Estimates from a network trained on simulations for real and hypothetical materials (not first-principles results):

[ML-HSEsol, of the electrons alone, at long wavelengths] B₃AlP₄ in I4̄2m: refractive index = 2.9